compound	space group	functional	estimated bandgap [eV]
BaSrCdAs2	Pmmn	ML-r²SCAN	0.79
TaLiOF<sub>4</sub>	No. 2	ML-r²SCAN	5.68